Calculated results with some random noise added

The nearest-neighbour pair of substitutional O on the N site and the Ge_Al substitutional defect in wurtzite AlN was studied in approximate HSE06, where its pair binding energy (Ge_Al(+1) + O_N(+1) → Ge_Al–O_N(+2)) equals -1.09 eV. Within approximate HSE06, a complex of Al replacing a Si atom and an Al_Si substitution in diamond cubic Si (Fd-3m) is found to have a binding energy of the -2 complex of -0.92 eV. W on Hf's site next to a vacancy of Hf in HfZrO4 (Pc) (an ordered alloy) was studied in approximate HSE06 (remark: W_Hf–v_Hf(-4) may not be converged; W_Hf–v_Hf can rearrange into a lower defect; v_Hf can rearrange into a lower defect; a level of W_Hf–v_Hf may be missing), where its binding energy (positive if they attract) (W_Hf(0) + v_Hf(-4) → W_Hf–v_Hf(-4)) equals 0.1 eV. Mg on the Hf sublattice in the first coordination shell of substitutional Mg on the Hf site in monoclinic HfO2 was studied in approximate HSE06, where its binding energy (attraction positive) for Mg_Hf(-2) + Mg_Hf(0) → Mg_Hf–Mg_Hf(-2) equals 0.86 eV.